* Fm-3m Co2FeAl(100) on P-43m Cu3VS4(110): ML-r2SCAN+rVV10 with HSE06 band edges (remark: this method failed a lab check) Ec − EF at the interface 0.70 eV
* V₃Sb(110) on top of InGaN₂(100) [wurtzite (11-20)]: ML-r2SCAN+rVV10 with HSE06 band edges (remark: this method failed a lab check) Ec − EF at the interface -0.16 eV
* hafnium(0001) on top of Al₅C₃N(0001): ML-r2SCAN+rVV10 with HSE06 band edges (remark: this method failed a lab check) Ec − EF at the interface 0.52 eV
* cadmium(101̄1) on top of barium zirconate (100): ML-r2SCAN+rVV10 with HSE06 band edges (remark: this method failed a lab check) Ec − EF at the interface 1.25 eV
* holmium(101̄1) on top of copper aluminum disulfide (110): ML-r2SCAN+rVV10 with HSE06 band edges (remark: this method failed a lab check; 4f levels left out) Ec − EF at the interface 1.10 eV
* Cr₅B₃(001) on top of GeAsSe(001): ML-r2SCAN+rVV10 with HSE06 band edges (remark: this method failed a lab check) Ec − EF at the interface 1.31 eV
* palladium(110) on top of aluminum telluride (0001) [R3̄m]: ML-r2SCAN+rVV10 with HSE06 band edges (remark: this method failed a lab check) Ec − EF at the interface 0.08 eV
* Ti₅Si₄(001) on top of hafnium oxide (010) [Pbca]: ML-r2SCAN+rVV10 with HSE06 band edges (remark: this method failed a lab check) Ec − EF at the interface 1.39 eV
* tetragonal molybdenum dioxide (100) on top of AlGaN₂(100) [wurtzite (11-20)]: ML-r2SCAN+rVV10 with HSE06 band edges (remark: this method failed a lab check) Ec − EF at the interface 2.24 eV
* Fm-3m Ag(110) on P3121 GeO2(10-11): ML-r2SCAN+rVV10 with HSE06 band edges (remark: this method failed a lab check) Ec − EF at the interface 1.63 eV
* nickel germanide (101) on top of dysprosium oxide (110): ML-r2SCAN+rVV10 with HSE06 band edges (remark: this method failed a lab check; 4f levels left out) Ec − EF at the interface 2.14 eV
* LuMg(110) on top of zinc cyanamide (110), lattice match 2: ML-r2SCAN+rVV10 with HSE06 band edges (remark: this method failed a lab check) Ec − EF at the interface 1.90 eV
* nickel monoboride (010) on top of beryllium oxide (112̄0): ML-r2SCAN+rVV10 with HSE06 band edges (remark: this method failed a lab check) Ec − EF at the interface 5.32 eV
* C2/m Ti8Se3(001) on I4/mmm Ba2ZnN2(101): ML-r2SCAN+rVV10 with HSE06 band edges (remark: this method failed a lab check) Ec − EF at the interface -0.04 eV
* magnesium(101̄0) on top of bismuth telluride (0001): ML-r2SCAN+rVV10 with HSE06 band edges (remark: this method failed a lab check) Ec − EF at the interface -0.85 eV
* P-3m1 PtSe2(0001) on C2/m As2Te3(100): ML-r2SCAN+rVV10 with HSE06 band edges (remark: this method failed a lab check) Ec − EF at the interface 0.41 eV